Surrogate-model predictions

At the ML-HSE06 level, N at an O site next to a Sn atom occupying a Hf site in monoclinic HfO2 shows a reaction energy gain for N_O(+2) + Sn_Hf(0) → N_O–Sn_Hf(+2) of 0.39 eV.
At the ML-estimated HSE06 level, the nearest-neighbour pair of interstitial H and the Fe_i defect in 4H-SiC shows a fixed-charge binding energy for Fe_i(+1) + H_i(+1) → Fe_i–H_i(+2) of 0.02 eV.